Machine-learning estimates, not calculations

ML-estimated r²SCAN+rVV10 gives the Cu (111)/Al-terminated Ti₂AlN (0001) (211 MAX structure) interface (remark: this method has passed no lab check, and failed one on pairs that react) a work of separation (WoS) of 3.3 J/m^2.